Surrogate-model predictions

Q: What does ML-HSE06 give for a Hf vacancy beside Cu replacing a Hf atom in polar orthorhombic HfO2?
A: The equilibrium binding energy at mid-gap is -0.62 eV.

Q: What does surrogate HSE06 give for Se substituting for Si in the first coordination shell of Be occupying one Si site in 4H-SiC (P63mc)?
A: The binding energy for Be_Si(-1) + Se_Si(+2) → Be_Si–Se_Si(+1) is 1.17 eV.